Estimates for ideal, clean interfaces

| Crystal | Method | Remark | Work of interfacial separation [J/m^2] |
|---|---|---|---|
| NbSe2(0001) on a RbO(011) substrate | estimated r2SCAN+rVV10 | this method failed a lab check: work of separation | 0.48 |
| Gd2BiO2(101) on a GdNbO4(010) substrate | estimated r2SCAN+rVV10 | this method failed a lab check: work of separation | 0.77 |